Estimated by a model fitted to DFT

Compound & Space group & Case & Functional & Binding energy E$_b$ (positive means attraction) for Fermi level at the host's own trapped hole's level [eV] \\
\hline
monoclinic hafnia & P2$_1$/c & Na-F pair ($\mathrm{Na_{Hf}}$–$\mathrm{F_{i}}$) & ML-predicted hybrid DFT (HSE06) & -0.2 \\